Machine-learning estimates, not calculations

At the ML-predicted HSE06 level, the 1NN complex of interstitial Fe with the Ni_i defect in hexagonal La2O3 shows a pair binding energy at total charge +4 of -0.27 eV.

At the estimated HSE06 level, chlorine substituting for oxygen next to phosphorus replacing an oxygen atom in wurtzite BeO shows a charge-conserving binding energy for Cl_O(+1) + P_O(-1) → Cl_O–P_O(0) of 1.05 eV.

According to estimated HSE06, an In_Hf substitution next to an extra, interstitial chromium atom in monoclinic HfO2 has a pair binding energy (In_Hf(-1) + Cr_i(-1) → In_Hf–Cr_i(-2)) of 0.07 eV.

According to ML-estimated HSE06, substitutional Mg on the C site and In at a site normally held by Si side by side in 4H-SiC has a defect-pair binding energy for In_Si(-1) + Mg_C(+1) → In_Si–Mg_C(0) of 1.31 eV.

At the ML-HSE06 level, N substituting for O next to As substituting for O in wurtzite ZnO (P63mc) shows a binding energy (positive if they attract) (As_O(0) + N_O(0) → As_O–N_O(0)) of 1 eV.

According to ML-predicted HSE06, W substituting for In with a single Ga atom replacing In as its nearest neighbour in zinc-blende InP has a stabilization energy of the pair in Ga_In(0) + W_In(+1) → Ga_In–W_In(+1) of 0.01 eV.

According to surrogate HSE06, one O atom in place of a host Se atom with an interstitial O atom as its nearest neighbour in zinc-blende ZnSe has a charge-neutral pair binding energy of 0.58 eV.

At the ML-estimated HSE06 level, Na on the Al sublattice directly beside the Fe-on-Al substitution in θ-Al2O3 shows a stabilization energy of the pair in Fe_Al(-1) + Na_Al(-2) → Fe_Al–Na_Al(-3) of -0.93 eV.